Estimates for ideal, clean interfaces

## Pm-3m FeRh(100) on P4/mmm MnPd(110)
surrogate r2SCAN+rVV10 results
ideal work of separation (W_sep): 3.43 J m⁻²

## Ni2Ge (100) (Pnma)/Rh (111) (Fm-3m)
surrogate r2SCAN+rVV10 results
ideal work of separation (W_sep): 3.61 J m⁻²

## NbSi2 (10-10) (P6222)/ZrMo2 (110) (Fd-3m)
surrogate r2SCAN+rVV10 results
ideal work of separation (W_sep): 4.98 J m⁻²

## Ce (111) on scheelite-structured CaMoO4 (001)
surrogate r2SCAN+rVV10 results
remark: this method failed a lab check: a work of adhesion's change between two substrates
separation work: 2.2 J m⁻²

## Ca (111) on SrO-terminated cubic perovskite-structured SrTiO3 (001)
surrogate r2SCAN+rVV10 results
remark: this method failed a lab check: a work of adhesion's change between two substrates
separation work: 0.62 J m⁻²

## MgB2 (10-10) (P6/mmm)/ZrH2 (101) (I4/mmm)
surrogate r2SCAN+rVV10 results
ideal work of separation (W_sep): 4.26 J m⁻²

## R-3c Zr3O(10-11) on P63/mmc Sr(10-10)
surrogate r2SCAN+rVV10 results
ideal work of separation (W_sep): 1.53 J m⁻²

## Im-3m Cs(110) on Fm-3m TaN(100)
surrogate r2SCAN+rVV10 results
ideal work of separation (W_sep): 0.42 J m⁻²

## Co (0001) (P63/mmc)/MnPd (101) (P4/mmm)
surrogate r2SCAN+rVV10 results
ideal work of separation (W_sep): 3.5 J m⁻²

## P4/mmm FePd(001) on F-43m CuBr(111)A
surrogate r2SCAN+rVV10 results
remark: this method failed a lab check: work of separation
ideal work of separation (W_sep): 1.45 J m⁻²

## Ta2Ni (110) (I4/mcm)/ScPt3 (111) (Pm-3m)
surrogate r2SCAN+rVV10 results
ideal work of separation (W_sep): 5.08 J m⁻²

## C2/m Ni3Sn4(100) on P-3m1 CaZn2As2(10-11)
surrogate r2SCAN+rVV10 results
remark: this method failed a lab check: work of separation
ideal work of separation (W_sep): 1.5 J m⁻²

## P63/mmc NiSb(0001) on P-6m2 WC(11-20)
surrogate r2SCAN+rVV10 results
ideal work of separation (W_sep): 4.29 J m⁻²

## InGaAs2 (100) (P-4m2) [zincblende (110)]/Ga2O3 (100) (C2/m)
surrogate r2SCAN+rVV10 results
ideal work of separation (W_sep): 0.41 J m⁻²

## AlB2 (0001) (P6/mmm)/BeO (0001)A (P63mc)
surrogate r2SCAN+rVV10 results
remark: this method failed a lab check: work of separation
ideal work of separation (W_sep): 2.45 J m⁻²

## ScNi2 (110) (Fd-3m)/Cu3NbS4 (110) (P-43m)
surrogate r2SCAN+rVV10 results
remark: this method failed a lab check: work of separation
ideal work of separation (W_sep): 2.28 J m⁻²

## BaNb4O6 (001) (P4/mmm)/ZrN (100) (Fm-3m)
surrogate r2SCAN+rVV10 results
ideal work of separation (W_sep): 1.44 J m⁻²

## Mg3P2 (110) (Ia-3)/GeTe (11-20) (R3m)
surrogate r2SCAN+rVV10 results
ideal work of separation (W_sep): 1.02 J m⁻²

## MnIr (101) (P4/mmm)/LaZn (100) (Pm-3m)
surrogate r2SCAN+rVV10 results
ideal work of separation (W_sep): 3.1 J m⁻²

## RuO2 (101) (P42/mnm)/SrAgP (10-12) (P63/mmc)
surrogate r2SCAN+rVV10 results
remark: this method failed a lab check: work of separation
ideal work of separation (W_sep): 1.69 J m⁻²

## As2S3 (010) (P21/c)/SrMg2Sb2 (0001) (P-3m1)
surrogate r2SCAN+rVV10 results
ideal work of separation (W_sep): 0.54 J m⁻²

## V5Si3 (110) (I4/mcm)/AuI (001) (P42/ncm)
surrogate r2SCAN+rVV10 results
remark: this method failed a lab check: work of separation
ideal work of separation (W_sep): 1.66 J m⁻²

## SrSn2As2 (0001) (R-3m)/Pd3B (010) (Pnma)
surrogate r2SCAN+rVV10 results
ideal work of separation (W_sep): 1.79 J m⁻²

## ScPt (110) (Pm-3m)/SrHg (111) (Pm-3m)
surrogate r2SCAN+rVV10 results
ideal work of separation (W_sep): 1.73 J m⁻²

## YPd3 (110) (Pm-3m)/La2O2S (01-11) (P-3m1)
surrogate r2SCAN+rVV10 results
remark: this method failed a lab check: work of separation
ideal work of separation (W_sep): 1.38 J m⁻²

## Ag (111) (Fm-3m)/MgAl2C2 (0001) (P-3m1)
surrogate r2SCAN+rVV10 results
remark: this method failed a lab check: work of separation
ideal work of separation (W_sep): 1.44 J m⁻²

## Cu2GeTe3 (101) (Imm2)/ZnS (111)A (F-43m)
surrogate r2SCAN+rVV10 results
remark: this method failed a lab check: work of separation
ideal work of separation (W_sep): 0.69 J m⁻²

## Cs2PtC2 (10-10) (P-3m1)/CdP2 (110) (Pna21)
surrogate r2SCAN+rVV10 results
ideal work of separation (W_sep): 0.62 J m⁻²

## Lu (0001) (P63/mmc)/SiC (111)B (F-43m)
surrogate r2SCAN+rVV10 results
remark: this method failed a lab check: work of separation
ideal work of separation (W_sep): 4.36 J m⁻²

## Rh (111) (Fm-3m)/Ta3B2 (111) (P4/mbm)
surrogate r2SCAN+rVV10 results
ideal work of separation (W_sep): 5.37 J m⁻²

## Cmcm LaRh(111) on I4/mmm Gd2BiO2(001)
surrogate r2SCAN+rVV10 results
ideal work of separation (W_sep): 2.12 J m⁻²

## NbGa3 (101) (I4/mmm)/Cu2GeTe3 (121) (Imm2)
surrogate r2SCAN+rVV10 results
ideal work of separation (W_sep): 1.94 J m⁻²